{"compound": "AgSr4O4Cl", "space_group": "P4/n", "method": "ML-r²SCAN+rVV10", "shear modulus [GPa]": 33}